formula, symmetry, method, bulk modulus [GPa]
tetragonal MnN2, "P-4m2, No. 115", ML-r2SCAN, 50.6
orthorhombic Hf4ZrTi4VPd2, "Amm2, No. 38", ML-r2SCAN, 122